Estimated by a model fitted to DFT

formula	method	remark	work of separation [J/m2]
tetragonal CuGaS$_2$(101) covered by tetragonal Ta$_2$Si(101)	ML-estimated r2SCAN+rVV10	this method failed a lab check: work of separation	2
I41md NbP(001) on Fm-3m Rh2P(100)	ML-estimated r2SCAN+rVV10	-	4.8